Surrogate-model predictions

crystal & method & remark & work of separation [J/m²] \\
\hline
cubic ZrMo₂ (110)/cubic GaN (110) stack & estimated r2SCAN+rVV10 & this method failed a lab check: work of separation & 3.7 \\
cubic TiW (110) [bcc (110)]/zircon-type ZrSiO₄ (100) stack & estimated r2SCAN+rVV10 & this method failed a lab check: work of separation & 1.8 \\
I4/mmm TiGa3(101) on Imm2 SrSi6N8(010) & estimated r2SCAN+rVV10 & this method failed a lab check: work of separation & 2.1 \\
NiAl(110) on Pd2Si(10−11) (Fe2P structure) & estimated r2SCAN+rVV10 & this method has passed no lab check, and failed one on pairs that react & 2.9 \\
interface between Co (0001) and Hf-terminated SrHfO₃ (101) (orthorhombic perovskite type) & estimated r2SCAN+rVV10 & this method failed a lab check: a work of adhesion's change between two substrates & 1.7 \\
hexagonal TiB₂ (10-11)/CrB-type TaB (010) stack & estimated r2SCAN+rVV10 & - & 4.9 \\
CsCl-type PrCd (111)/trigonal Rb₂PtC₂ (11-20) stack & estimated r2SCAN+rVV10 & this method failed a lab check: work of separation & 1.1 \\
interface between Rh (111) and WO₃ (−101) (monoclinic tungsten trioxide type) & estimated r2SCAN+rVV10 & this method failed a lab check: a work of adhesion's change between two substrates & 0.8 \\
P63/mmc YSF(0001) on I-42d CaGeN2(110) & estimated r2SCAN+rVV10 & - & 1.4 \\
Fd-3m LaPt2(111) on R-3m Ba2PCl(0001) & estimated r2SCAN+rVV10 & this method failed a lab check: work of separation & 0.7 \\
P63/mmc NbSe2(0001) on Pm-3m TmTl(111) & estimated r2SCAN+rVV10 & - & 2 \\
Fd-3m Ge(100) on P42/mnm MgSb2O6(100) & estimated r2SCAN+rVV10 & - & 1.6 \\